# Values estimated by a neural network for known or invented materials (not first-principles results)

[ML-HSE06 hybrid DFT] orthorhombic Bi2CsInSb2(100) slab (space group Pnma), from the bulk band edges: ionization potential = 3.33 eV
[ML-HSE06 hybrid DFT] ZnBeGe2N4 (space group I-42m), (101) surface, from the bulk band edges: ionization potential = 6.73 eV
[ML-HSE06 hybrid DFT] monoclinic B2PbSe4(100) slab (space group P21/c), from the bulk band edges: ionization potential = 5.34 eV
[ML-HSE06 hybrid DFT] hexagonal CoNa6S4(10-12) slab (space group P63mc), from the bulk band edges: ionization potential = 3.98 eV
[ML-HSE06 hybrid DFT] tetragonal Ag2Ba2NiO2Te2(001) slab (space group I4/mmm), from the bulk band edges: ionization potential = 5.55 eV
[ML-HSE06 hybrid DFT] Tm2O2(CN2) (space group P-3m1), (0001) surface, from the bulk band edges (remark: 4f levels left out): ionization potential = 6.85 eV
[ML-r2SCAN meta-GGA] rhombohedral NaO2Rh(10-14) slab (space group R-3m), from the bulk band edges: ionization potential = 3.84 eV
[ML-HSE06 hybrid DFT] rhombohedral Al3GaO6(10-14) slab (space group R-3), from the bulk band edges: ionization potential = 8.19 eV